Crystal; Symmetry; System; Functional; Conduction-band effective mass [m_e]
trigonal ErCaIO6; No. 163; -; ML-r²SCAN; 0.74
monoclinic SnZrTl3Se4I; No. 4; -; ML-r2SCAN+rVV10; 0.79
monoclinic FeGaGd2Ge2O10; No. 15; -; ML-r2SCAN+U; 25.4
monoclinic AlCuO2Cl2; No. 5; -; ML-r2SCAN+rVV10; 3.1
monoclinic TlZrC2O6; No. 14; -; ML-r²SCAN; 2.17
monoclinic PaBaRbS4; No. 5; -; ML-r2SCAN+rVV10; 8.2
triclinic C25H28B2O12S2; No. 2; -; ML-r2SCAN+rVV10; 8.4
monoclinic MgCaSe2; No. 14; -; ML-r2SCAN+rVV10; 0.36
ZnGa4Se3S4; P1; -; ML-r2SCAN+rVV10; 0.232
orthorhombic SnZr2HfO8; No. 71; carriers: electrons; ML-HSE06 with spin-orbit coupling where it matters, over all directions; 0.56
orthorhombic ZnGeSe3; No. 20; -; ML-r2SCAN+rVV10; 0.29
tetragonal SnHf7Cr8F48; No. 139; -; ML-r2SCAN+U; 7.2
orthorhombic PaTlRb2Te4; No. 47; -; ML-r2SCAN+rVV10; 8.5
tetragonal ZrCaLi2O4; No. 121; -; ML-r²SCAN; 0.86
triclinic C26H20B2I2N4O4; No. 2; -; ML-r2SCAN+rVV10; 5.6
trigonal InTlCsCl6; No. 149; -; ML-r2SCAN+U+rVV10; 3.1
trigonal NpPbTlBr6; No. 163; -; ML-r2SCAN+U+rVV10; 17.1
triclinic Nb10Sr17S42; No. 1; -; ML-r2SCAN+rVV10; 4.8
monoclinic HgTlRbBr4; No. 11; -; ML-r2SCAN+rVV10; 0.83
monoclinic BiI3O9; No. 14; -; ML-r²SCAN; 1.54
monoclinic Sc2SiFeO6; No. 6; -; ML-r2SCAN+U; 5.1
Rb6AlP3; P21/m; -; ML-r2SCAN+rVV10; 0.274
tetragonal LaRbTe4; No. 125; -; ML-r2SCAN+rVV10; 0.58
rhombohedral PdMnK4I6Br2; No. 146; -; ML-r2SCAN+rVV10; 1.61